Throughout this document, values are a machine-learned model's estimates of what the named functional would produce, not calculations or measurements. Some random noise has been added.

Based on ML-predicted HSE06, the neutral complex binding energy for a single As atom replacing Si as a nearest neighbour of one S atom in place of a host N atom in Si3N4 (P63/m) is estimated at about 1.99 eV.
Turning to the Pt_Al substitutional defect and the Bi-on-O substitution side by side in α-Al2O3, the ML-predicted HSE06 neutral complex binding energy amounts to 1.27 eV.
For a pair of adjacent defects in InP (F-43m) comprising an extra S atom between lattice sites and one F atom in an interstitial position, we find the ML-predicted HSE06 defect-pair binding energy (all species neutral, positive for attraction) to be 1.0 eV.
According to ML-predicted HSE06, the defect-pair binding energy (all species neutral, positive for attraction) for an extra Cr atom on the monolayer next to one S atom adsorbed on the sheet in monolayer MoTe2 equals 1.16 eV.
In ML-predicted HSE06, the pair binding energy (neutral charge states, negative if unbound) associated with monolayer WS2 containing Sb substituting for S and one W atom adsorbed on the sheet as nearest neighbours is 1.6 eV.
Note on the nearest-neighbour pair of a single Hf interstitial and As substituting for N in wurtzite AlN: binding energy (energy released when two neutral defects form a neutral pair) with ML-predicted HSE06 is 1.2 eV.
The ML-predicted HSE06 result for the defect-defect binding energy of a vacancy on the Ga sublattice paired with Na on the Ga sublattice at nearest-neighbour distance in GaAs (remark: all defects neutral) is about 1.3 eV.
In this work, the binding energy (cost of moving the two defects far apart, all species neutral) for a pair of adjacent defects in θ-Al2O3 comprising one Pt atom in an interstitial position and Mo on the Al sublattice at the ML-predicted HSE06 level is about 1.6 eV.
As for an empty Mo lattice site adjacent to N on the S sublattice in monolayer MoS2 (remark: all defects neutral), the binding energy with ML-predicted HSE06 comes out at about 1.40 eV.
The ML-predicted HSE06 functional places the neutral-state binding energy for N at an interstitial site and the N_i defect in adjacent positions in the HfZrO4 (Pc) lattice at 2.8 eV.
Applied to Li at an interstitial site as a nearest neighbour of an interstitial C atom in MgO (remark: all defects neutral), ML-predicted HSE06 gives the pair binding energy as about 4.7 eV.
The ML-predicted HSE06 data give the defect-defect binding energy for a single Hf interstitial immediately neighbouring Cl at a site normally held by O in La2O3 (P-3m1) (remark: all defects neutral) as -0.04 eV.
Our ML-predicted HSE06 estimate of the pair stabilization energy (energy saved by combining two neutral defects into a neutral complex) for the 1NN complex of an empty La lattice site with As substituting for La in La2O3 (P-3m1) is 3.2 eV.
ML-predicted HSE06 | Bi at a site normally held by As and substitutional Ca on the Al site in adjacent positions in the zinc-blende AlAs lattice | pairing energy (isolated neutral defects minus neutral pair, positive if bound) | -0.2 eV
This section concerns the Br_As substitutional defect with the Ag interstitial as its nearest neighbour in AlAs, whose neutral binding energy (referenced to the two isolated neutral defects, positive if pairing is favoured) in ML-predicted HSE06 is about 0.2 eV.
Evaluating the neutral-pair binding energy (positive when the pair is more stable than its separate neutral parts) for substitutional Pt on the Te site as a nearest neighbour of the Cr_Te substitutional defect in monolayer MoTe2 with ML-predicted HSE06 gives 1.4 eV.
